Estimated by a model fitted to DFT

- orthorhombic Nb2B3 (010) on top of cubic Li2Te (110): estimated r²SCAN+rVV10 (remark: this method failed a lab check: work of separation) work of separation 1.1 J/m²
- hexagonal Sr (0001) on top of tetragonal Ba3SiO5 (001): estimated r²SCAN+rVV10 (remark: this method failed a lab check: work of separation) work of separation 0.8 J/m²
- 1T-PtTe2 (0001) on top of orthorhombic Zr2Se (100): estimated r²SCAN+rVV10 work of separation 1.2 J/m²
- Pm-3m ZrRu(100) on Cmcm Pd3S(111): estimated r²SCAN+rVV10 work of separation 4.8 J/m²
- orthorhombic NbB (010) on top of α-BiTaO4 (010): estimated r²SCAN+rVV10 (remark: this method failed a lab check: work of separation) work of separation 1.9 J/m²
- I4/mmm In(101) on P-3m1 ZrTe2(0001): estimated r²SCAN+rVV10 work of separation 0.5 J/m²
- perovskite Ti3AlC (110) on top of tetragonal Sn (110): estimated r²SCAN+rVV10 work of separation 3.7 J/m²
- tetragonal TiSb2 (112) on top of palmierite-type Ba3P2O8 (0001): estimated r²SCAN+rVV10 (remark: this method failed a lab check: work of separation) work of separation 0.7 J/m²
- Pbcn W2C(111) on R-3 Mo3Te4(10-11): estimated r²SCAN+rVV10 work of separation 2.3 J/m²
- fluorite-type NiSi2 (111) on top of hexagonal GaN (0001)A: estimated r²SCAN+rVV10 (remark: this method failed a lab check: work of separation) work of separation 3.6 J/m²
- BaWO4 (001) with a Ti (0001) overlayer: estimated r²SCAN+rVV10 (remark: this method failed a lab check: a work of adhesion's change between two substrates) work of separation 2.1 J/m²
- tetragonal Ba2Nb5O9 (001) on top of ε-Cu15Si4 (100): estimated r²SCAN+rVV10 work of separation 1.3 J/m²